Estimates for ideal, clean interfaces

ML-r²SCAN+rVV10 gives a Co$_{2}$AlSi$_{2}$(01-11) [P-3m1]/TbMg(100) [Pm-3m] junction a work of separation of 3.1 J/m². ML-r²SCAN+rVV10 gives an YAg(110) [Pm-3m]/PtTe$_{2}$(0001) [P-3m1] junction a work of separation of 1.8 J/m². ML-r²SCAN+rVV10 predicts that a SrAu$_{2}$O$_{4}$(100) [I4$_{1}$/a]/ZnGa$_{2}$O$_{4}$(111) [Fd-3m] junction has a work of separation of 2.4 J/m². ML-r²SCAN+rVV10 gives a Ti$_{5}$Si$_{3}$(10-10) [P6$_{3}$/mcm]/Bi$_{2}$Ir$_{2}$O$_{7}$(110) [Fd-3m] junction a work of separation of 5.6 J/m². ML-r²SCAN+rVV10 predicts that a TiAl$_{3}$(101) [I4/mmm]/Li(111) [Im-3m] junction has a work of separation of 2.1 J/m². ML-r²SCAN+rVV10 gives an YCu$_{5}$(10-10) [P6/mmm]/BaCu$_{4}$S$_{3}$(010) [Cmcm] junction (remark: this method failed a lab check: work of separation) a work of separation of 1.6 J/m². ML-r²SCAN+rVV10 gives a TiGa$_{3}$(001) [I4/mmm]/LaAlO$_{3}$(100) [Pm-3m] junction (remark: this method failed a lab check: work of separation) a work of separation of 2.1 J/m². ML-r²SCAN+rVV10 predicts that Sb(0001) on CeO2(110) (fluorite structure) (remark: this method failed a lab check: a work of adhesion's change between two substrates) has a work of separation of 0.4 J/m². ML-r²SCAN+rVV10 predicts that a GaGeTe(0001) [R-3m]/Na$_{3}$Sb(0001) [P6$_{3}$/mmc] junction has a work of separation of 0.3 J/m². ML-r²SCAN+rVV10 gives a Fe$_{3}$Si(111) [Fm-3m]/InN(10-10) [P6$_{3}$mc] junction (remark: this method failed a lab check: work of separation) a work of separation of 3.4 J/m². ML-r²SCAN+rVV10 gives a Cu(111) [Fm-3m]/CdTe(111)A [F-43m] junction (remark: this method failed a lab check: work of separation) a work of separation of 1.1 J/m². ML-r²SCAN+rVV10 predicts that a Gd$_{2}$BiO$_{2}$(001) [I4/mmm]/CuInTe$_{2}$(110) [I-42d] junction (remark: this method failed a lab check: work of separation) has a work of separation of 1.8 J/m².